A fitted model's guesses for real and hypothetical materials (not first-principles results):

| Crystal | Symmetry | Case | Method | Change of net moment [μB] |
|---|---|---|---|---|
| Al2Sr3Si4 | C2/m | neutral Sr monovacancy, strontium chemical potential at its upper limit | ML-r2SCAN meta-GGA | 0.00 |
| NbMgO3F | C2/m | neutral F monovacancy, fluorine chemical potential at its upper limit | ML-r2SCAN meta-GGA | 0.95 |
| Ta13Co4 | C2/m | neutral Ta monovacancy, tantalum chemical potential at its upper limit | ML-r2SCAN meta-GGA | 0.13 |
| ZrCu2Tl2Te4 | C2/m | neutral Te monovacancy, tellurium chemical potential at its upper limit | ML-r2SCAN+rVV10 | 0.00 |
| Be3Al | Pm-3m | neutral Al vacancy, Al-rich | ML-r2SCAN meta-GGA | -0.01 |
| Bi2CuO4 | Cmce | neutral O vacancy, O-rich | ML-r2SCAN meta-GGA | 0.00 |
| Pd3Te2 | R32 | neutral Te monovacancy, tellurium chemical potential at its upper limit | ML-r2SCAN meta-GGA | 0.00 |
| Mo2PaAcO8 | I-4 | neutral O monovacancy, oxygen chemical potential at its upper limit | ML-r2SCAN+U | 0.49 |
| Mo3WS8 | P-6m2 | neutral S monovacancy, sulfur chemical potential at its upper limit | ML-r2SCAN+rVV10 | 0.00 |
| Y2As4O7 | P-1 | neutral As vacancy, As-rich | ML-r2SCAN+U | 1.10 |
| GaCuS2 | I-42d | neutral S monovacancy, sulfur chemical potential at its upper limit | ML-r2SCAN+rVV10 | 0.00 |
| Ag3CuAs3P | Cmm2 | neutral Ag monovacancy, silver chemical potential at its upper limit | ML-r2SCAN meta-GGA | 0.00 |
| SnSrS2 | P21/c | neutral S monovacancy, sulfur chemical potential at its upper limit | ML-r2SCAN+rVV10 | 0.00 |
| Al2Ba3P4 | C2/c | neutral P monovacancy, phosphorus chemical potential at its upper limit | ML-r2SCAN+rVV10 | 1.00 |
| Tl4Ba4Te5S | P-3m1 | neutral Ba monovacancy, barium chemical potential at its upper limit | ML-r2SCAN+rVV10 | 0.00 |
| La2SrO4 | Pnma | neutral La monovacancy, lanthanum chemical potential at its upper limit | ML-r2SCAN meta-GGA | 1.04 |